Surrogate-model predictions

ML-estimated HSE gives the Mg–H complex (Mg(Zn)–H(i)) in ZnTe (F-43m) a binding energy (positive if they attract) (between neutral defects) of 0.17 eV.

ML-HSE predicts that the Be–C complex (BeAl–CAl) in wurtzite AlN (P6_3mc) has a binding energy (positive if they attract) (Be_Al(-1) + C_Al(+1) → Be_Al–C_Al(0)) of 0.83 eV.

estimated HSE predicts that interstitial C next to interstitial H in HfO2 (Pca21) has a binding energy (positive if they attract) (C_i(0) + H_i(+1) → C_i–H_i(+1)) of 0.64 eV.

estimated HSE gives the Al–As complex (AlIn–AsO) in bixbyite In2O3 a binding energy (positive if they attract) (Al_In(0) + As_O(-1) → Al_In–As_O(-1)) of 0.31 eV.

estimated HSE predicts that the Nb–O complex (NbGa–OAs) in zinc-blende GaAs (F-43m) has a binding energy (positive if they attract) (Nb_Ga(0) + O_As(-1) → Nb_Ga–O_As(-1)) of 0.89 eV.

ML-predicted HSE gives migration of the Sc(Ca)–Vac(Ca) pair in CaF2 (Fm-3m) (fluorite-type, charge state -1) a migration barrier of 2.49 eV.

ML-HSE gives the Ge–Y complex (GeSi–YSi) in low quartz (SiO2) a binding energy (positive if they attract) (Ge_Si(0) + Y_Si(-1) → Ge_Si–Y_Si(-1)) of 0.01 eV.

estimated HSE gives the As–S complex (AsGe–SO) in quartz-type GeO2 a binding energy (positive if they attract) (As_Ge(+1) + S_O(0) → As_Ge–S_O(+1)) of 0.38 eV.

surrogate r²SCAN predicts that H(i) diffusion in ZnO (P6_3mc) (wurtzite, charge state -1) has a migration barrier of 1.04 eV.

ML-HSE gives the Lu–P complex (LuSi–PSi) in diamond cubic Si a binding energy (positive if they attract) (Lu_Si(0) + P_Si(+1) → Lu_Si–P_Si(+1)) of 0.73 eV.

surrogate HSE gives the La–Ga complex (La(Ga)–Ga(i)) in zinc-blende GaP a binding energy (positive if they attract) (Fermi level at mid-gap) of 0.28 eV.

surrogate HSE predicts that Ge on Si's site next to Ti on Si's site in HfSiO4 (I41/amd) has a binding energy (positive if they attract) (between neutral defects) of 0 eV.

estimated r²SCAN predicts that C(i) diffusion in ZrO2 (P2_1/c) (monoclinic, charge state 0) has a migration barrier of 2.02 eV.

ML-r²SCAN gives migration of the Cu(C)–Vac(C) pair in SiC (P6_3mc) (4H, charge state -1) a migration barrier of 3.72 eV.

ML-predicted HSE predicts that the Y–O complex (Y(Ga)–O(i)) in InGaZnO4 (P2/m) (an ordered alloy) has a binding energy (positive if they attract) (Fermi level at the conduction band's bottom) of 0.74 eV.

surrogate HSE gives the In–Li complex (InGa–LiGa) in β-Ga2O3 (remark: shallow levels aren't counted) a transition level above valence band (-1/-2) of 1.63 eV.

estimated HSE predicts that the C–vacancy complex (CO–VTi) in rutile TiO2 has a binding energy (positive if they attract) (C_O(+2) + v_Ti(-4) → C_O–v_Ti(-2)) of 1.5 eV.

surrogate HSE predicts that As(i) diffusion in Si2N2O (Cmc2_1) (orthorhombic, charge state +3) has a migration barrier of 1 eV.

surrogate HSE predicts that the Zn–Cu complex (Zn(Mg)–Cu(i)) in rock-salt MgO (remark: shallow levels aren't counted) has a transition level above valence band (0/-1) of 5.79 eV.

ML-estimated HSE gives Zr migration by the interstitial mechanism in GaSb (F-43m) (zinc-blende, charge +2) a migration barrier of 1.67 eV.

ML-predicted HSE predicts that the B–Ta complex (BBe–TaBe) in alpha-BeO (remark: shallow levels aren't counted) has a transition level above valence band (+3/+2) of 3.36 eV.

ML-estimated HSE gives the O–Si complex (OS–SiMo) in molybdenite (MoS2) (P6_3/mmc) (remark: shallow levels aren't counted) a transition level above valence band (0/-1) of 0.33 eV.

ML-predicted r²SCAN predicts that Ta(i) diffusion in AlAs (F-43m) (zinc-blende, charge state +3) has a migration barrier of 1.76 eV.

estimated HSE gives N on O's site next to Si on Zr's site in HfZrO4 (Pc) (an ordered alloy) a binding energy (positive if they attract) (N_O(+1) + Si_Zr(0) → N_O–Si_Zr(+1)) of 1.24 eV.